Machine-learning estimates, not calculations

ML-r²SCAN+rVV10 gives tetragonal Tb2O2Te(101) with a rhombohedral NiS(11-20) overlayer (remark: this method failed a lab check: work of separation) a work of separation per unit area of 1.09 J/m2.

ML-r²SCAN+rVV10 gives tetragonal TiAl(001) with a hexagonal Hf(10-11) overlayer a work of separation per unit area of 4.08 J/m2.

ML-r²SCAN+rVV10 gives cubic Xe(110) with a hexagonal AlB2(10-11) overlayer (remark: this method failed a lab check: work of separation) a work of separation per unit area of 0.16 J/m2.

ML-r²SCAN+rVV10 predicts that cubic AuZn(111) with a hexagonal Ta2AlC(0001) overlayer has a work of separation per unit area of 3.7 J/m2.

ML-r²SCAN+rVV10 gives hexagonal ZrB2(0001) with a rhombohedral B13C2(0001) overlayer a work of separation per unit area of 5.46 J/m2.

ML-r²SCAN+rVV10 predicts that I41md TaP(001) on P63mc CdSe(11-20) (remark: this method failed a lab check: work of separation) has a work of separation per unit area of 2.38 J/m2.

ML-r²SCAN+rVV10 predicts that W(110) on B-ended ScB2(0001) (aluminium diboride structure) (remark: this method has passed no lab check, and failed one on pairs that react) has an interface separation energy of 6.47 J/m2.

ML-r²SCAN+rVV10 predicts that Pm-3m ThTe(110) on P63/mmc PtSb(10-11) has a work of separation per unit area of 2.47 J/m2.